1. SrHfTe3 [C2/m, no. 12], (0 0 1) facet: ML-r2SCAN+rVV10 IP 4.5 eV
2. Mg4MnO5 [I4/m, no. 87], (0 0 1) facet: ML-r2SCAN+U IP 3.8 eV